Surrogate-model predictions

Compound; Functional; Remark; Result
SiO₂ (101̄0) [P3₂21] with a LuRh₂ (110) [Fd3̄m] overlayer; estimated r2SCAN+rVV10; this method failed a lab check: work of separation; ideal work of separation (W_sep) 3.13 J/m2
Nb (100) [Im3̄m] with a NbIr₃ (111) [Pm3̄m] overlayer; estimated r2SCAN+rVV10; -; ideal work of separation (W_sep) 4.78 J/m2
V(110) on Sc2Si2O7(110) (thortveitite structure); estimated r2SCAN+rVV10; this method failed a lab check: a work of adhesion's change between two substrates; separation work 1.71 J/m2
Pt₆Si₅ (001) [P2₁/m] with a PdCoO₂ (011̄2) [R3̄m] overlayer; estimated r2SCAN+rVV10; -; ideal work of separation (W_sep) 2.85 J/m2
C2/m CuAl(001) on I4/mcm Mo2B(001); estimated r2SCAN+rVV10; -; ideal work of separation (W_sep) 4.26 J/m2
SrCl₂ (110) [Fm3̄m] with an IrAs₃ (110) [Im3̄] overlayer; estimated r2SCAN+rVV10; -; ideal work of separation (W_sep) 0.62 J/m2
CrN (100) [Fm3̄m] with a RuAl (110) [Pm3̄m] overlayer; estimated r2SCAN+rVV10; this method failed a lab check: work of separation; ideal work of separation (W_sep) 2.66 J/m2
Sr₂NBr (101̄4) [R3̄m] with a ScPt₃ (110) [Pm3̄m] overlayer; estimated r2SCAN+rVV10; this method failed a lab check: work of separation; ideal work of separation (W_sep) 2.03 J/m2
BiI₃ (0001) [R3̄] with an ErMg (100) [Pm3̄m] overlayer; estimated r2SCAN+rVV10; this method failed a lab check: work of separation; ideal work of separation (W_sep) 1.91 J/m2
InGaSb₂ (100) [P4̄m2] [zincblende (110)] with a LiO (101̄2) [P6₃/mmc] overlayer; estimated r2SCAN+rVV10; -; ideal work of separation (W_sep) 1.38 J/m2
BP (100) [F4̄3m] with a SrCO₃ (101) [Pnma] overlayer; estimated r2SCAN+rVV10; -; ideal work of separation (W_sep) 0.89 J/m2
Mo₂N (001) [I4₁/amd] with a TaIr₃ (100) [Pm3̄m] overlayer; estimated r2SCAN+rVV10; -; ideal work of separation (W_sep) 4.62 J/m2
Fe (100) [Im3̄m] with a ZrNi₃ (0001) [P6₃/mmc] overlayer; estimated r2SCAN+rVV10; -; ideal work of separation (W_sep) 3.85 J/m2
GdAlO₃ (100) [Pnma] with a W (110) [Pm3̄n] overlayer; estimated r2SCAN+rVV10; this method failed a lab check: work of separation; ideal work of separation (W_sep) 2.7 J/m2
BiOF (001) [P4/nmm] with a Ru (101̄0) [P6₃/mmc] overlayer; estimated r2SCAN+rVV10; this method failed a lab check: work of separation; ideal work of separation (W_sep) 0.95 J/m2
SiC (110) [F4̄3m] with a Ta₃B₂ (100) [P4/mbm] overlayer; estimated r2SCAN+rVV10; this method failed a lab check: work of separation; ideal work of separation (W_sep) 3.82 J/m2